Estimates, from a fitted model

# ML-estimated forbidden gap [electron volts]
Sm0.8AsB0.2O4, 5.27
Nd0.08Y0.92TiO3, 1.22
Te3P2, 1.03
Li3Eu3In2S9, 2.02
NiSi3P3, 1.14
KTaP2O8, 4.70
Eu0.74Ga7.26O12, 3.95
Rh2Bi4O11, 0.76